These calculated values have been blurred a little, so none is exact.

With the approximate r2SCAN functional, the migration energy barrier along the [0 0 1] direction for diffusion of interstitial vanadium in orthorhombic HfO2 (Pca2_1, No. 29, polar orthorhombic, +5 charge state) works out to 1.8 eV.
Going by approximate HSE06, the energy barrier for three-dimensional migration for Zr migration by the interstitial mechanism in SiC (F-43m, 3C, charge +2) (remark: If the spin changes on the way, to 2 unpaired electrons, the barrier in r2SCAN could be as low as 1.84 eV) should be about 2.0 eV.
[approximate HSE06] The energy barrier for three-dimensional migration for diffusion of interstitial He in tetragonal TiO2 (I4_1/amd, No. 141, anatase, neutral) is about 0.35 eV.
If you need the E_mig within the (0 0 1) plane for diffusion of interstitial H in hexagonal SiC (P6_3mc, No. 186, 4H, +1 charge state), approximate HSE06 gives about 0.7 eV.
Property: E_mig within the (0 0 1) plane; system: C migration by the interstitial mechanism in Co (P63/mmc, hcp); approximate r2SCAN value: about 2.11 eV.
